Approximate values from a learned model for real and hypothetical materials.

| Crystal | Space group | Functional | Lowest plasmon excitation energy [eV] |
|---|---|---|---|
| Nb$_{3}$HC$_{2}$O | P$\bar{3}$m1 | ML-r2SCAN+rVV10 | 18.7 |
| Mg4NiAl5 | P4/mmm | ML-DFT (r2SCAN) | 14.2 |
| Sn$_{27}$Sr$_{53}$ | F$\bar{4}$3m | ML-DFT (r2SCAN) | 9.7 |
| Rh$_{3}$Zr$_{3}$Ge | P6$_{2}$22 | ML-DFT (r2SCAN) | 15.1 |
| Mg$_{2}$GeIr$_{3}$Ga$_{4}$ | P$\bar{4}$m2 | ML-DFT (r2SCAN) | 17.0 |
| PtZn$_{2}$Al | P4$_{2}$/mmc | ML-DFT (r2SCAN) | 15.9 |
| Sn$_{10}$Ni$_{4}$CuGa$_{6}$Sc$_{5}$ | C2/m | ML-DFT (r2SCAN) | 14.4 |
| Sn$_{5}$RhSr | Fm$\bar{3}$m | ML-DFT (r2SCAN) | 13.4 |